Predictions of a model fitted to DFT for real and hypothetical materials

We ran an ML model of a dielectric-dependent hybrid with spin–orbit coupling on the Na0.5K0.5TaO3–Ca0.5Sr0.5ZrO3 heterointerface, strained to BiScO3 (001) (remark: this method failed a lab check) and found that its VBO (K0.5Na0.5TaO3 − Sr0.5Ca0.5ZrO3) is 0.44 eV.
When a (230)-oriented surface of Ag2HgSiSeS3 in Pmn21 is calculated with ML-DFT-r2SCAN, the surface energy is 0.23 J/m^2.